These calculated values have been blurred a little, so none is exact

sapphire (aluminum(III) oxide), complex of Ga incorporated on the Al sublattice and N incorporated on the O sublattice (Ga_Al–N_O) by approximate hybrid DFT (HSE06) (remark: some electrons of Ga_Al(-2) may be the host's own) => association energy (E_F at the CBM, energy cost of separating the pair) -1.17 eV
monoclinic HfO2 (space group P21/c), Al on Hf's site next to Zr on Hf's site by approximate hybrid DFT (HSE06) => association energy (E_F at the CBM, energy cost of separating the pair) -0.15 eV
4H-SiC (space group P63mc), Ti on Si's site next to interstitial F by approximate hybrid DFT (HSE06) => association energy (Ti_Si (q = 0) + Fᵢ (q = -1) → (Ti_Si–Fᵢ) (q = -1), energy cost of separating the pair) 0.57 eV
wurtzite gallium mononitride, complex of B incorporated on the Ga sublattice and Mg incorporated on the Ga sublattice (B_Ga–Mg_Ga) by approximate hybrid DFT (HSE06) => association energy (B_Ga (q = 0) + Mg_Ga (q = -1) → (B_Ga–Mg_Ga) (q = -1), energy cost of separating the pair) -0.29 eV
diamond cubic elemental silicon, Au–vacancy pair (Au_Si–Va_Si) by approximate hybrid DFT (HSE06) => association energy (neutral pair from neutral constituents, energy cost of separating the pair) 2.73 eV